Estimated by a model fitted to DFT

According to surrogate r2SCAN+rVV10, an Au(110) [Fm-3m]/Pt3Si(10-1) [C2/m] junction has a W_sep of 2.7 J m⁻².

According to surrogate r2SCAN+rVV10, a CoAl(100) [Pm-3m]/ScPt3(111) [Pm-3m] junction has a W_sep of 4.41 J m⁻².

At the surrogate r2SCAN+rVV10 level, Fm-3m VN(100) on Cmc21 SrBi2Ta2O9(100) (remark: this method failed a lab check: work of separation) shows a W_sep of 1.28 J m⁻².

At the surrogate r2SCAN+rVV10 level, P63/mmc Mg(0001) on F-43m BP(111)B (remark: this method failed a lab check: work of separation) shows a W_sep of 1.88 J m⁻².

According to surrogate r2SCAN+rVV10, a NdMg2(110) [Fd-3m]/Lu(0001) [P6_3/mmc] junction has a W_sep of 2.18 J m⁻².

At the surrogate r2SCAN+rVV10 level, a KGa3(112) [I-4m2]/CaHCl(001) [P4/nmm] junction shows a W_sep of 0.26 J m⁻².

According to surrogate r2SCAN+rVV10, a Cu(110) [Fm-3m]/ZrGe(001) [Pnma] junction has a W_sep of 2.66 J m⁻².

According to surrogate r2SCAN+rVV10, a Nb(110) [Im-3m]/Si(100) [Fd-3m] junction (remark: this method failed a lab check: work of separation) has a W_sep of 3.7 J m⁻².

At the surrogate r2SCAN+rVV10 level, P63/mmc ZrNi3(0001) on Fm-3m Ag(111) shows a W_sep of 2.85 J m⁻².

At the surrogate r2SCAN+rVV10 level, Fm-3m PbS(111) on F-43m GaSb(111)A shows a W_sep of 0.65 J m⁻².

At the surrogate r2SCAN+rVV10 level, Fm-3m Co2MnSi(111) on Cmcm YGe(111) shows a W_sep of 3.22 J m⁻².

At the surrogate r2SCAN+rVV10 level, Pm-3m ZrRu(110) on Cmc21 Mg2PN3(100) (remark: this method failed a lab check: work of separation) shows a W_sep of 1.62 J m⁻².

At the surrogate r2SCAN+rVV10 level, an YNiBi(100) [F-43m]/KCl(100) [Fm-3m] junction shows a W_sep of 0.62 J m⁻².

According to surrogate r2SCAN+rVV10, a Nb2Se(100) [C2/m]/CaCd2Sb2(01-11) [P-3m1] junction (remark: this method failed a lab check: work of separation) has a W_sep of 0.9 J m⁻².

According to surrogate r2SCAN+rVV10, a Cu(110) [Fm-3m]/ScCl3(0001) [R-3] junction (remark: this method failed a lab check: work of separation) has a W_sep of 0.38 J m⁻².

According to surrogate r2SCAN+rVV10, a Pd3B(001) [Pnma]/LaSb(100) [Fm-3m] junction has a W_sep of 1.95 J m⁻².

According to surrogate r2SCAN+rVV10, P63mc KSnAs(10-10) on I4/mmm Ba2ZrO4(001) has a W_sep of 0.71 J m⁻².

At the surrogate r2SCAN+rVV10 level, Pbcn BiVO4(010) on P4/nmm BaHBr(001) shows a W_sep of 0.35 J m⁻².

At the surrogate r2SCAN+rVV10 level, Im-3m Cs(100) on I4/mmm TiH2(112) shows a W_sep of 0.58 J m⁻².

At the surrogate r2SCAN+rVV10 level, a LaZn(100) [Pm-3m]/MgTe(10-10) [P6_3mc] junction (remark: this method failed a lab check: work of separation) shows a W_sep of 1.02 J m⁻².

At the surrogate r2SCAN+rVV10 level, the Ti2N(101)/Be(0001) interface (remark: this method has passed no lab check, and failed one on pairs that react) shows a W_sep of 3.19 J m⁻².

According to surrogate r2SCAN+rVV10, a Ti2O3(11-20) [R-3c]/TbHg(111) [Pm-3m] junction has a W_sep of 2.3 J m⁻².

According to surrogate r2SCAN+rVV10, an Ir(111) [Fm-3m]/LaCu2(0001) [P6/mmm] junction has a W_sep of 3.8 J m⁻².

According to surrogate r2SCAN+rVV10, a ThN(100) [Fm-3m]/Li2Te(110) [Fm-3m] junction (remark: this method failed a lab check: work of separation) has a W_sep of 0.7 J m⁻².

At the surrogate r2SCAN+rVV10 level, Cmmm BiTi8O7(010) on Pnma Sb2Se3(100) (remark: this method failed a lab check: work of separation) shows a W_sep of 0.63 J m⁻².

At the surrogate r2SCAN+rVV10 level, a NbIr3(110) [Pm-3m]/HfH2(112) [I4/mmm] junction shows a W_sep of 4.08 J m⁻².

At the surrogate r2SCAN+rVV10 level, Pm-3m YPt3(111) on Pm-3n V3Si(111) shows a W_sep of 4.06 J m⁻².

At the surrogate r2SCAN+rVV10 level, a Ti3Ge(101) [I-4]/InBi(102) [P4/nmm] junction shows a W_sep of 1.93 J m⁻².

According to surrogate r2SCAN+rVV10, Ag(111) on Sn-ended Ti2SnC(0001) (211 MAX structure) (remark: this method has passed no lab check, and failed one on pairs that react) has a W_sep of 1.77 J m⁻².

At the surrogate r2SCAN+rVV10 level, an AgCuS(010) [Cmcm]/ThCl4(100) [I4_1/amd] junction shows a W_sep of 0.45 J m⁻².

At the surrogate r2SCAN+rVV10 level, the Ni2Si(210)/Pt(111) interface (remark: this method has passed no lab check, and failed one on pairs that react) shows a W_sep of 4.21 J m⁻².

According to surrogate r2SCAN+rVV10, a Ta2N(11-2-1) [P-31m]/Ni2Ge(101) [Pnma] junction has a W_sep of 3.94 J m⁻².